{"compound": "MgRh4Zn2Ge", "space_group": "P4/mmm", "method": "ML-DFT (r2SCAN)", "unscreened Drude ħω_p [eV]": 5.64}
{"compound": "Ba3LaFe2O9", "space_group": "P-3m1", "method": "ML-r2SCAN+U", "unscreened Drude ħω_p [eV]": 1.80}
{"compound": "SrHfPtGa", "space_group": "P4/nmm", "method": "ML-DFT (r2SCAN)", "unscreened Drude ħω_p [eV]": 3.69}
{"compound": "Ti2TaCo2Ga6", "space_group": "Cmmm", "method": "ML-DFT (r2SCAN)", "unscreened Drude ħω_p [eV]": 3.02}